## Sr3MgSi2O8 (C2/c)
ML-r²SCAN results
maximum phonon frequency: 1058 1/cm

## CsRuInH6 (Ama2)
ML-r²SCAN results
maximum phonon frequency: 1963 1/cm

## KCrSe2 (R-3m)
ML-r²SCAN results
maximum phonon frequency: 271 1/cm

## CsLiCrO4 (F-43m)
ML-r²SCAN results
maximum phonon frequency: 988 1/cm